crystal, space group, method, result
Zn2GaTaN4 (zinc gallium tantalum nitride), Pmn2_1, ML-DFT (r2SCAN), electron Frohlich coupling 0.8
Ba4Sb2SnSe11, Cmc2_1, ML-r2SCAN+rVV10, distance to the next conduction band 0.1 eV
Sr2PdAuSi2 (strontium palladium gold silicide), P-6m2, ML-DFT (r2SCAN), hydrostatic bulk modulus 64 GPa
Mg-Ir-La compound Mg4IrLa3, P4/mmm, ML-DFT (r2SCAN), reflectance (650 nm) 62 %